Machine-learning estimates, not calculations

Formula; Method; Remark; Work of interfacial separation [J/m²]
orthorhombic RuAs₂(010) with a cubic CoSi(111) overlayer; ML-r2SCAN+rVV10; this method failed a lab check: work of separation; 3.04
hexagonal CaAgAs(101̄0) with a hexagonal LaSeF(0001) overlayer; ML-r2SCAN+rVV10; -; 1.8